A fitted model's guesses for materials that may not exist

- P6/mmm NbAu2(11-20) on Pnma LaInO3(001), fit 2: ML-r²SCAN+rVV10 with HSE06 band edges (remark: this method failed a lab check) electron barrier 1.44 eV
- film of cubic NiAl(110) on scheelite-type ZrGeO4(112), lattice match 2: ML-r²SCAN+rVV10 with HSE06 band edges (remark: this method failed a lab check) electron barrier 1.86 eV
- film of cubic MgPd(100) on rhombohedral KHoS2(0001): ML-r²SCAN+rVV10 with HSE06 band edges (remark: this method failed a lab check; 4f levels left out) electron barrier 2.96 eV
- film of fcc Pd(100) on α-Mg3Sb2(10-11): ML-r²SCAN+rVV10 with HSE06 band edges (remark: this method failed a lab check) electron barrier 0.14 eV
- film of orthorhombic SrRuO3(101) on rhombohedral NiBr2(0001): ML-r²SCAN+rVV10 with HSE06 band edges (remark: this method failed a lab check) electron barrier 0.86 eV
- C2/m CuAl(11-2) on Cc Ga2S3(010): ML-r²SCAN+rVV10 with HSE06 band edges (remark: this method failed a lab check) electron barrier 1.25 eV
- film of tetragonal Ta2Ni(101) on rhombohedral B6As(0001), lattice match 2: ML-r²SCAN+rVV10 with HSE06 band edges (remark: this method failed a lab check) electron barrier 1.17 eV
- I4/mmm In(101) on F-43m CdTe(110): ML-r²SCAN+rVV10 with HSE06 band edges (remark: this method failed a lab check) electron barrier 0.41 eV